# Properties predicted by machine learning for materials that may not exist

MgWO4(−111)–Ir(001) interface
functional: ML-r²SCAN+rVV10 with HSE06 band edges
electron barrier height: 1.34 eV

ZnGa2O4(001)–Y(0001) interface
functional: ML-r²SCAN+rVV10 with HSE06 band edges
electron barrier height: 0.15 eV

BaWO4(001)–Cr(110) interface
functional: ML-r²SCAN+rVV10 with HSE06 band edges
electron barrier height: 1.50 eV

LaAlO3(10−14)–Ni(001) interface
functional: ML-r²SCAN+rVV10 with HSE06 band edges
electron barrier height: 1.62 eV

BAs(110)–Pb(111) interface
functional: ML-r²SCAN+rVV10 with HSE06 band edges
electron barrier height: 1.50 eV

MgCO3(10−14)–CuAu(101) interface
functional: ML-r²SCAN+rVV10 with HSE06 band edges
electron barrier height: 3.09 eV

ZnF2(110)–Tl(0001) interface
functional: ML-r²SCAN+rVV10 with HSE06 band edges
electron barrier height: 0.62 eV

Ni(001) on ZnTiO3(10−14) (ilmenite structure)
functional: ML-r²SCAN+rVV10 with HSE06 band edges
electron barrier height: 1.45 eV

rutile-structured GeO2(100)–Mg(0001) interface
functional: ML-r²SCAN+rVV10 with HSE06 band edges
electron barrier height: -0.15 eV

polar orthorhombic hafnia-structured ZrO2(110)–Al(111) interface
functional: ML-r²SCAN+rVV10 with HSE06 band edges
electron barrier height: 1.32 eV

ZrO2-terminated BaZrO3(001)–Sr(111) interface
functional: ML-r²SCAN+rVV10 with HSE06 band edges
electron barrier height: 0.02 eV

YVO4(100)–La(111) interface
functional: ML-r²SCAN+rVV10 with HSE06 band edges
electron barrier height: 0.24 eV